Neural-network predictions for known or invented materials (not simulated directly).

Calculations on amorphous Ta78Ti15Bi7 oxide with ML-r2SCAN with HSE06's shift (remark: a learned potential made the glass; this method failed a lab check) yield an estimated band gap energy by the Tauc method of 4.39 eV.

With ML-DFT (r2SCAN), we obtain for Ca8AlAu5 (I-4) a shear modulus of 13.4 GPa.

With ML-DFT (r2SCAN), we obtain for SiAlTaOx glass (Si:Al:Ta = 52:27:21) (remark: a learned potential made the glass) an estimated bandgap energy with band tails included of 3.78 eV.

Calculations on a Sb(0001) contact to monolayer PtTe2 with ML-r2SCAN+rVV10 yield a Wad (unrelaxed) of 0.31 J/m².